* Mn2Au(001) on top of KNdTe2(10-14): ML-r²SCAN+rVV10 (remark: this method failed a lab check) W_sep 1.1 J m⁻²
* PtSe2(0001) on top of CuSbS2(001): ML-r²SCAN+rVV10 (remark: this method failed a lab check) W_sep 0.3 J m⁻²